Surrogate-model predictions

Crystal; Functional; Remark; W_sep [J/m²]
titanium nitride (100) covered by YAg (110); ML-r2SCAN+rVV10; -; 1.8
I-42m V3S(101) on R-3c Al2O3(01-12); ML-r2SCAN+rVV10; this method failed a lab check: work of separation; 1.96
Ag2SiS3 (001) covered by trivanadium silicide (100); ML-r2SCAN+rVV10; this method failed a lab check: work of separation; 2.37
Nb3B4 (101) covered by niobium carbide (100); ML-r2SCAN+rVV10; -; 3.24
Im-3m V(110) on P42/mnm MgF2(100); ML-r2SCAN+rVV10; this method failed a lab check: work of separation; 0.82
molybdenum (110) in contact with C-terminated Ti3AlC (001); ML-r2SCAN+rVV10; this method has passed no lab check, and failed one on pairs that react; 4.38
Im-3m W(110) on Pnma Ca3SiO(001); ML-r2SCAN+rVV10; this method failed a lab check: work of separation; 1.34
nickel diantimonide (110) covered by indium (101); ML-r2SCAN+rVV10; -; 1.53
thorium silicate (110) covered by 4H silicon carbide (10-10); ML-r2SCAN+rVV10; -; 1.65
Be(0001) on Zr-ended ZrB2(0001) (aluminium diboride structure); ML-r2SCAN+rVV10; this method has passed no lab check, and failed one on pairs that react; 3.95
Im-3m Mo(110) on Fm-3m Xe(110); ML-r2SCAN+rVV10; this method failed a lab check: work of separation; 0.34
molybdenum monocarbide (11-20) covered by iridium (110); ML-r2SCAN+rVV10; -; 5.52
tantalum nitride (10-11) [P-62m] covered by YRh2 (110); ML-r2SCAN+rVV10; -; 3.41
silica (110) [I-42d] covered by CoGa (110); ML-r2SCAN+rVV10; this method failed a lab check: work of separation; 1.18
F-43m ZnTe(110) on Pna21 ZnCl2(010); ML-r2SCAN+rVV10; -; 0.5
molybdenum (100) covered by dicobalt boride (211); ML-r2SCAN+rVV10; -; 5.25
Fm-3m VH2(110) on Pnma YAlO3(001); ML-r2SCAN+rVV10; this method failed a lab check: work of separation; 1.75
potassium magnesium hydride (100) covered by cesium chloride (110); ML-r2SCAN+rVV10; -; 0.24
Ag(001) on WSi2(110) (molybdenum disilicide structure); ML-r2SCAN+rVV10; this method has passed no lab check, and failed one on pairs that react; 2.28
Cmcm Zr3AlN(001) on P42/mnm MgH2(110); ML-r2SCAN+rVV10; this method failed a lab check: work of separation; 1.85
Co(0001) on HfSiO4(101) (zircon structure); ML-r2SCAN+rVV10; this method failed a lab check: a work of adhesion's change between two substrates; 1.33
lanthanum oxysulfide (0001) covered by SrZrN2 (10-14); ML-r2SCAN+rVV10; -; 1.04
KNdTe2 (10-11) covered by lithium telluride (111); ML-r2SCAN+rVV10; -; 0.33
Pm-3m YbHg(100) on P-6m2 WN(0001); ML-r2SCAN+rVV10; -; 4.75
Ti2AlN (0001) covered by nickel antimonide (0001); ML-r2SCAN+rVV10; -; 4.26
Fm-3m Rh(111) on Pm-3m PdCu3(111); ML-r2SCAN+rVV10; -; 4.29
NaInS2 (10-11) covered by arsenic (0001); ML-r2SCAN+rVV10; this method failed a lab check: work of separation; 0.28
Th2N2Te (103) covered by iron monoboride (110); ML-r2SCAN+rVV10; this method failed a lab check: work of separation; 1.77
praseodymium aluminate (01-12) covered by hafnium digermanide (010); ML-r2SCAN+rVV10; this method failed a lab check: work of separation; 1.59
triclinic HZO (110) [baddeleyite (110)] covered by palladium monotelluride (10-11); ML-r2SCAN+rVV10; this method failed a lab check: work of separation; 0.73
I4/mcm W5Si3(100) on P213 RuGe(100); ML-r2SCAN+rVV10; this method failed a lab check: work of separation; 3.38
thorium monophosphide (100) covered by nickel subsulfide (10-11); ML-r2SCAN+rVV10; -; 2.25